Output of a DFT surrogate for possibly hypothetical materials (not simulated directly):

[ML-r²SCAN] Ba3Cd35Te7RhSe33 [#2], Te/Cd site exchange, charge: 0: formation energy of a close antisite pair = 2.17 eV
[ML-r²SCAN] V2MgO4 [#57], V/Mg site exchange, charge: 0: formation energy of a close antisite pair = 1.25 eV
[ML-r²SCAN] Zn2GeSiP4 [#82], Ge/Si site exchange, charge: 0: formation energy of a close antisite pair = 0.04 eV
[ML-r2SCAN+rVV10] Ga2Ca3As4 [#15], Ga/Ca site exchange, charge: 0: formation energy of a close antisite pair = 2.65 eV
[ML-r²SCAN] Sc6AuNi3 [#166], Au/Sc site exchange, charge: 0: formation energy of a close antisite pair = 1.32 eV
[ML-r²SCAN] Sc2Sb [#129], Sc/Sb site exchange, charge: 0: formation energy of a close antisite pair = 3.81 eV
[ML-r2SCAN+rVV10] Bi2GaBa [#180], Bi/Ga site exchange, charge: 0: formation energy of a close antisite pair = 0.85 eV
[ML-r²SCAN] Pt3ScSi4 [#176], Si/Pt site exchange, charge: 0: formation energy of a close antisite pair = 1.61 eV
[ML-r²SCAN] LiLa2C2N4F3 [#15], Li/La site exchange, charge: 0: formation energy of a close antisite pair = 2.78 eV
[ML-r²SCAN] BP [#216], B/P site exchange, charge: 0: formation energy of a close antisite pair = 2.97 eV
[ML-r2SCAN+rVV10] LaSbCuSe3 [#11], Sb/La site exchange, charge: 0: formation energy of a close antisite pair = 0.86 eV
[ML-r2SCAN+rVV10] AcHSe [#194], Ac/H site exchange, charge: 0: formation energy of a close antisite pair = 8.13 eV
[ML-r2SCAN+rVV10] PdS [#131], Pd/S site exchange, charge: 0: formation energy of a close antisite pair = 3.71 eV
[ML-r²SCAN] Rh3Co3In2V4 [#123], V/In site exchange, charge: 0: formation energy of a close antisite pair = 0.67 eV
[ML-r²SCAN] AlFeZn4O7 [#10], Zn/Fe site exchange, charge: 0: formation energy of a close antisite pair = 0.30 eV
[ML-r²SCAN] gadolinium aluminum garnet (Al5Gd3O12), Al/Gd site exchange, charge: 0: formation energy of a close antisite pair = 3.65 eV
[ML-r²SCAN] Sr3Cu2Cd2As4 [P-3m1], Cd and Cu on each other's sites, charge: 0: formation energy of a close antisite pair = 0.70 eV
[ML-r²SCAN] Nb6Pd16Al7 [Fm-3m], Al and Pd on each other's sites, charge: 0: formation energy of a close antisite pair = 0.80 eV
[ML-r²SCAN] SnAgLu [#186], Ag/Sn site exchange, charge: 0: formation energy of a close antisite pair = 1.98 eV
[ML-r2SCAN+rVV10] BaSrSnSe4 [Ama2], Se and Ba on each other's sites, charge: 0: formation energy of a close antisite pair = 4.07 eV
[ML-r²SCAN] RbZn2GaSe4 [I-42m], Rb and Zn on each other's sites, charge: 0: formation energy of a close antisite pair = 2.60 eV
[ML-r²SCAN] Bi12TiScAs4P4 [#121], Sc/Bi site exchange, charge: 0: formation energy of a close antisite pair = 0.95 eV
[ML-r²SCAN] La2SiO5 [#14], La/Si site exchange, charge: 0: formation energy of a close antisite pair = 4.94 eV
[ML-r²SCAN] Zn4Ca5 [#14], Zn/Ca site exchange, charge: 0: formation energy of a close antisite pair = 1.45 eV